# Surrogate-model predictions (not calculations)

ML-r²SCAN run on MnAl5 [Cmmm, No. 65] finished: vibrational free energy at 200 K = 32 meV atom⁻¹
ML-r²SCAN run on Ag2GeP2 [I-42d, No. 122] finished: vibrational free energy at 200 K = 6 meV atom⁻¹
ML-r²SCAN run on sodium trisilicate [P-1, No. 2] finished: vibrational free energy at 200 K = 81 meV atom⁻¹
ML-r2SCAN+rVV10 run on SnGe2Se3 [P3m1, No. 156] finished: vibrational free energy at 200 K = -15 meV atom⁻¹
ML-r²SCAN run on Al2TcCl6 [R-3c, No. 167] finished: vibrational free energy at 200 K = 16 meV atom⁻¹
ML-r²SCAN run on RbGa3(TeO3)2F6 [P63mc, No. 186] finished: vibrational free energy at 200 K = 44 meV atom⁻¹
ML-r²SCAN run on Sr(AlH4)2 [P61, No. 169] finished: vibrational free energy at 200 K = 149 meV atom⁻¹
ML-r²SCAN run on Sr12CrCu2Mo3O24 [P-1, No. 2] finished: vibrational free energy at 200 K = 40 meV atom⁻¹
ML-r²SCAN run on strontium selenate [I41/a, No. 88] finished: vibrational free energy at 200 K = 56 meV atom⁻¹
ML-r²SCAN run on NaMg(SeO4)F [C2/c, No. 15] finished: vibrational free energy at 200 K = 58 meV atom⁻¹
ML-r²SCAN run on HoAuBi [P63mc, No. 186] finished: vibrational free energy at 200 K = -33 meV atom⁻¹
ML-r²SCAN run on MnZnGa6C3SeS4 [R3m, No. 160] finished: vibrational free energy at 200 K = 38 meV atom⁻¹